Formula & Space group & Theory & Result \\
\hline
RbLiZrS3 & C2/c & ML-r2SCAN+rVV10 shifted to the HSE06 gap & direct contribution to the absorption coefficient at 589 nm 0.0 per μm \\
YbMg2Si & Pnma & ML-r2SCAN meta-GGA & solar-weighted absorptance of an optically thick sample 46.1 % \\
P42/mnm TiO2(110) on P31c Si3N4(10-10) & - & ML-r2SCAN+rVV10 & shortest nearest-neighbor distance across the interface 1.63 Å \\
Sr2Pt3ZnAl4 & P-4m2 & ML-r2SCAN meta-GGA & best-axis ρλ 10.5 ×10⁻¹⁶ Ω m² \\